Estimates, from a fitted model

Table. ML-estimated band gap [eV].
K0.35Cs0.65InS2 [C2/c] | 3.21
Tl$_{1.96}$Na$_{0.04}$InGaSe$_{4}$ | 1.60
Bi$_{12}$Pt$_{0.3}$Ti$_{0.7}$O$_{20}$ | 2.96
Ba$_{0.92}$Ca$_{0.08}$La$_{2}$ZnO$_{5}$ | 4.74
Cs$_{3}$SnF$_{7}$ | 6.99
KInSn0.9Ge0.1Se4 | 2.03
Al2Ga2Se3SrTe4 | 1.89
Sr$_{2}$Fe$_{2}$Se$_{5}$ | 0.52
Zn0.79Fe0.21S | 2.60
Si0.75Ge0.25P2 | 1.59
Sr$_{0.4}$Ce$_{0.6}$N [Fm$\bar{3}$m, No. 225] | 1.76
LaYS$_{3}$ [Pnma, No. 62] | 2.32
Na0.05K0.95AuCl4 | 2.28
H$_{6}$PtBr$_{6}$O$_{20}$ | 2.65
Cu$_{0.98}$Ni$_{0.02}$Bi$_{2}$O$_{4}$ | 1.59
In$_{0.06}$Ga$_{0.94}$As$_{0.1}$P$_{0.9}$ | 2.16
Cs8In3Pb2I3Br24 | 2.13
Mg0.2Zn0.8C2N2 | 5.91
SiHg$_{2}$O$_{4}$ | 3.30
SeI$_{2}$O$_{8}$ [P2$_{1}$/c, No. 14] | 3.62
Ge$_{0.24}$Sn$_{2.76}$N$_{4}$ | 1.82
Sr$_{3}$MoO$_{6}$I$_{3}$ | 3.08
Rb3Sb0.36Bi1.64Cl9 | 2.83
Sr$_{4}$ZnGa$_{6}$SiS$_{16}$ | 3.80
EuH$_{2}$NO$_{5}$ | 3.43
CdAs0.75P3.25 | 0.97
Sr$_{2}$PrSbO$_{6}$ | 3.94
Cu1.39Ag0.61ZnSnS4 | 1.50
Cs$_{0.3}$B$_{2.7}$Cl$_{5}$ | 5.35
CaBiO2(NO3) | 3.19
GeCl$_{2}$ | 4.09
Cs2P2Pd0.9Pt0.1Se6 | 1.53